Estimated by a model fitted to DFT

zincblende InP, substitutional Mn on the In site adjacent to substitutional C on the P site; ML-estimated HSE06; binding energy Eb (isolated defects minus complex) for (C_{P}–Mn_{In})^2- formed from C_{P}^- + Mn_{In}^- -0.45 eV
monoclinic Ga1 In1 O4 Zn1 (space group P2/m), substitutional Zr on the Zn site adjacent to substitutional W on the In site, ordered alloy; estimated HSE06; binding energy Eb (isolated defects minus complex) for p-type limit, EF = Ev -1.39 eV
α-quartz SiO2 (space group P3221), Li interstitial adjacent to substitutional Sr on the Si site; ML-predicted HSE06 (remark: shallow levels aren't counted); ε(+/0) − Ev 1.55 eV
CuAu-I ordered InGaAs2, substitutional Zn on the Ga site adjacent to substitutional N on the As site, ordered alloy; ML-predicted HSE06; binding energy Eb (isolated defects minus complex) for neutral defects 0.21 eV
ZrSiO4 (space group I41/amd), Li on Zr's site next to Mo on Si's site; ML-HSE06; binding energy Eb (isolated defects minus complex) for (Li_{Zr}–Mo_{Si})^2- formed from Li_{Zr}^3- + Mo_{Si}^+ 1.47 eV
4H-SiC (space group P63mc), Hf on C's site next to O on C's site; ML-estimated HSE06; binding energy Eb (isolated defects minus complex) for (Hf_{C}–O_{C})^4+ formed from Hf_{C}^2+ + O_{C}^2+ -0.67 eV
w-AlN, Na interstitial adjacent to substitutional Ba on the Al site; ML-estimated HSE06; binding energy Eb (isolated defects minus complex) for n-type limit, EF = Ec 0.8 eV
β-Si3N4 (space group P63/m), migration of the Pd interstitial, q=+2; estimated r2SCAN; migration barrier 0.4 eV
sapphire (Al2O3), substitutional Ge on the Al site adjacent to substitutional As on the Al site; surrogate HSE06 (remark: shallow levels aren't counted); ε(2+/+) − Ev 3.36 eV
beta-Ga2O3 (space group C2/m), substitutional Ti on the Ga site adjacent to substitutional P on the Ga site; ML-estimated HSE06; binding energy Eb (isolated defects minus complex) for (P_{Ga}–Ti_{Ga})^0 formed from P_{Ga}^0 + Ti_{Ga}^0 0.11 eV
wurtzite ZnO (space group P63mc), Ti on Zn's site next to interstitial H; ML-estimated HSE06 (remark: shallow levels aren't counted); ε(2+/+) − Ev 2.29 eV
2H-MoS2, Fe interstitial adjacent to substitutional Y on the Mo site; ML-HSE06; binding energy Eb (isolated defects minus complex) for (Y_{Mo}–Fe_{i})^+ formed from Y_{Mo}^- + Fe_{i}^2+ 1.2 eV
c-Si, K interstitial adjacent to substitutional Se; ML-predicted HSE06; binding energy Eb (isolated defects minus complex) for neutral defects 0.56 eV
diamond-cubic Ge, substitutional Zn adjacent to substitutional As; ML-estimated HSE06; binding energy Eb (isolated defects minus complex) for p-type limit, EF = Ev 0.87 eV
diamond-cubic C (space group Fd-3m), migration of the Se interstitial, q=+1; surrogate r2SCAN; migration barrier 4.7 eV
romarchite (SnO), substitutional Ta on the Sn site adjacent to substitutional Ag on the Sn site; surrogate HSE06 (remark: shallow levels aren't counted); ε(+/0) − Ev 0.01 eV
wurtzite GaN, O interstitial adjacent to the H interstitial; ML-estimated HSE06; binding energy Eb (isolated defects minus complex) for (H_{i}–O_{i})^- formed from H_{i}^+ + O_{i}^2- 2.1 eV
c-BN, Be interstitial adjacent to substitutional Fe on the B site; estimated HSE06; binding energy Eb (isolated defects minus complex) for p-type limit, EF = Ev -0.05 eV
monoclinic ZrO2 (space group P21/c), substitutional Ti on the Zr site adjacent to substitutional B on the Zr site; ML-HSE06 (remark: shallow levels aren't counted); ε(2-/3-) − Ev 5.06 eV
orthorhombic YF3 (space group Pnma), migration of the Cu interstitial, q=+1; ML-predicted r2SCAN; migration barrier 1.08 eV
tetragonal GeO2, substitutional Te on the O site adjacent to substitutional K on the Ge site; surrogate HSE06; binding energy Eb (isolated defects minus complex) for (K_{Ge}–Te_{O})^3+ formed from K_{Ge}^+ + Te_{O}^2+ 4.69 eV
zincblende AlAs, H interstitial adjacent to substitutional Ag on the Al site; estimated HSE06; binding energy Eb (isolated defects minus complex) for neutral defects 2.03 eV
rutile TiO2 (space group P42/mnm), migration of the Ge interstitial, q=+2; ML-predicted HSE06; migration barrier 0.86 eV
zincblende GaAs, Cr interstitial adjacent to substitutional Ge on the Ga site; surrogate HSE06 (remark: shallow levels aren't counted); ε(2+/+) − Ev 0.6 eV